Values estimated by a neural network for known or invented materials (not calculations)

| crystal | symmetry | case | method | migration barrier [eV] |
|---|---|---|---|---|
| scandium disilicide | I4₁/amd | Si vacancy (V_{Si}) diffusion, path: the easiest | ML-r²SCAN on a learned potential's paths | 0.31 |
| TiV7O16 | Pm | O migration by the vacancy mechanism, path: the easiest | ML-r²SCAN on a learned potential's paths | 0.69 |
| Hf2V2C3 | C2/m | C migration by the vacancy mechanism, path: the easiest | ML-r²SCAN on a learned potential's paths | 3.64 |
| AcSiBO₅ | P3₁21 | Ac vacancy (V_{Ac}) diffusion, ion charge: 3, path: the easiest | ML-HSE06 on a learned potential's paths | 2.54 |
| MgAlPt₄ | P6₃/mmc | Ptᵢ diffusion, path: the easiest | ML-r²SCAN on a learned potential's paths | 0.83 |
| UZrC₂ | I4₁/amd | C vacancy (V_{C}) diffusion, path: the easiest | ML-r²SCAN on a learned potential's paths | 2.70 |
| Hf₅SrS₄ | I4/m | Sᵢ diffusion, path: the easiest | ML-r²SCAN on a learned potential's paths | 1.47 |
| Ba₂CaO₃ | Immm | Ba vacancy (V_{Ba}) diffusion, ion charge: 2, path: the easiest | ML-r²SCAN on a learned potential's paths | 1.18 |
| PtAs | P2₁/c | Pt vacancy (V_{Pt}) diffusion, path: the easiest | ML-r²SCAN on a learned potential's paths | 1.88 |
| ordered In₀.₂₅Al₀.₇₅P | P4̄3m | Alᵢ diffusion, ion charge: 3, path: the easiest | ML-r²SCAN on a learned potential's paths | 1.66 |
| La₂MgNiO₆ | R3̄ | Niᵢ diffusion, ion charge: 2, path: the easiest | ML-r²SCAN+U on a learned potential's paths | 1.01 |
| Ba2Sr2Bi2O | I4/mmm | Ba migration by the interstitial mechanism, charge: 2, path: the easiest | ML-r²SCAN+rVV10 on a learned potential's paths | 0.91 |
| RbThS2F | P21/m | Rb migration by the interstitial mechanism, charge: 1, path: the easiest | ML-r²SCAN+rVV10 on a learned potential's paths | 0.27 |
| Zn3MnS4 | P-4m2 | Zn migration by the interstitial mechanism, charge: 1, path: the easiest | ML-r²SCAN on a learned potential's paths | 0.64 |
| Hf7MgZn2N5 | Pm-3m | N migration by the vacancy mechanism, path: the easiest | ML-r²SCAN on a learned potential's paths | 3.30 |
| CdGa₂MnAs₄ | I4̄2m | Cdᵢ diffusion, ion charge: 2, path: the easiest | ML-r²SCAN+rVV10 on a learned potential's paths | 0.30 |
| Li₂Ba₄OF₈ | P4/mmm | Fᵢ diffusion, ion charge: -1, path: the easiest | ML-r²SCAN on a learned potential's paths | 0.38 |
| La₆TeO₁₂ | R3̄ | La vacancy (V_{La}) diffusion, ion charge: 3, path: the easiest | ML-HSE06 on a learned potential's paths | 2.25 |
| cubic terbium(III) oxide | - | Tb vacancy (V_{Tb}) diffusion, ion charge: 3, path: the easiest | ML-r²SCAN on a learned potential's paths | 2.55 |
| Y₃InSiGe₃As₄O₂₄ | P312 | O vacancy (V_{O}) diffusion, ion charge: -2, path: the easiest | ML-HSE06 on a learned potential's paths | 0.98 |
| La5Al11 | Imm2 | Al migration by the interstitial mechanism, path: the easiest | ML-r²SCAN on a learned potential's paths | 0.70 |
| Y₂Zn₂O₅ | Pc | Zn vacancy (V_{Zn}) diffusion, ion charge: 2, path: the easiest | ML-r²SCAN on a learned potential's paths | 1.05 |
| GeSb₂O₇ | C2/c | O vacancy (V_{O}) diffusion, ion charge: -2, path: the easiest | ML-r²SCAN on a learned potential's paths | 1.19 |
| wurtz-stannite Ag₂CdSiS₄ | - | Agᵢ diffusion, ion charge: 1, path: the easiest | ML-HSE06 on a learned potential's paths | 0.18 |
| SrBiO(BO3) | Pnma | Sr migration by the interstitial mechanism, charge: 2, path: the easiest | ML-HSE06 on a learned potential's paths | 0.30 |
| NaTaO3 | R3c | Na migration by the interstitial mechanism, charge: 1, path: the easiest | ML-r²SCAN on a learned potential's paths | 0.48 |
| ScAg₂ | P6/mmm | Ag vacancy (V_{Ag}) diffusion, path: the easiest | ML-r²SCAN on a learned potential's paths | 0.49 |
| GeO₃ | P4̄m2 | O vacancy (V_{O}) diffusion, path: the easiest | ML-r²SCAN on a learned potential's paths | 0.88 |
| Mg₃Ge₂ | P4₁32 | Mg vacancy (V_{Mg}) diffusion, path: the easiest | ML-r²SCAN on a learned potential's paths | 0.35 |
| Cs₄La₂Gd₃In₃O₁₄ | P2₁ | Laᵢ diffusion, ion charge: 3, path: the easiest | ML-HSE06 on a learned potential's paths | 1.15 |
| Cu₂InSnTe₄ | I4̄2m | Cuᵢ diffusion, ion charge: 1, path: the easiest | ML-r²SCAN+rVV10 on a learned potential's paths | 0.21 |
| Ba₃S₄ | Fd3̄m | S vacancy (V_{S}) diffusion, path: the easiest | ML-r²SCAN on a learned potential's paths | 0.79 |